Estimated by a model fitted to DFT

Crystal & Space group & System & Functional & Result \\
\hline
HfO2 (hafnium oxide) & Pca2_1, orthorhombic & vanadium interstitial adjacent to a Te-for-O substitution & ML-HSE06 & Eb for Te_O^0 + vanadium_i^+2 → (Te_O–vanadium_i)^+2 (positive means attraction) 0.48 eV \\
3C-silicon carbide & - & interstitial Ti diffusion, singly positive & ML-r2SCAN & migration barrier 2.35 eV \\
monoclinic zirconia & - & Ta-for-Zr substitution adjacent to an Al-for-Zr substitution & ML-estimated HSE06 & Eb for neutral pair from neutral constituents (positive means attraction) 4 eV \\
wurtzite gallium nitride & P6_3mc, hexagonal & Cu interstitial adjacent to a Si-for-Ga substitution & ML-HSE06 & Eb for Si_Ga^+1 + Cu_i^-1 → (Si_Ga–Cu_i)^0 (positive means attraction) 0.83 eV \\